1. amorphous Hf52Ti48 oxide: ML-r²SCAN+rVV10 (remark: a learned potential made the glass) formation energy -3.53 eV/atom
2. ZnBa2Si2O7 (space group C2/c), Li on the Zn site (Li_Zn): ML-DD-RSH-CAM (remark: further charges may be stable) transition level above valence band (0/-1) 2.46 eV
3. glassy Y35Te36Se29 (at.%): ML-r²SCAN+rVV10 (remark: a learned potential made the glass) Young's modulus 39.7 GPa
4. Ca3Zr2O7 (space group Cmcm), (001) surface: ML-r2SCAN ionization energy 5.92 eV
5. glassy (TeO2)0.925(La2O3)0.075: ML-r²SCAN+rVV10 (remark: a learned potential made the glass) Young's modulus 44.4 GPa
6. Ac2O3 (space group P-3m1), O vacancy: ML-DD-RSH-CAM (remark: further charges may be stable) transition level above valence band (+1/0) 4.96 eV
7. Pm-3m BaZrO3(110) on Pmn21 AgCd2GaS4(010): ML-r²SCAN+rVV10 with HSE06 band edges valence offset (film less substrate) -1.45 eV
8. AlSb(110) contacted by ZrGa2: ML-r²SCAN with HSE06 band edges (remark: this method failed a lab check) electron barrier 0.87 eV
9. RbKOHBr (space group P2_1/m): ML-r²SCAN+rVV10 mean electron mass 0.44 m_e
10. α-Ga2O3(11-20) contacted by Ti2Ga: ML-r²SCAN with HSE06 band edges (remark: this method failed a lab check) electron barrier 0.25 eV
11. Ca3Pr4HgTe3N4O6 (space group P-1): ML-r2SCAN static permittivity 19.2
12. RuCo5Hf6 (space group Immm): ML-r2SCAN shear modulus 88 GPa